Machine-learning estimates, not calculations

surrogate r2SCAN+rVV10 gives an In₆S₇(101) (P2₁/m)/CaMg₂As₂(0001) (P3̄m1) stack a work of separation (WoS) of 0.68 J/m2.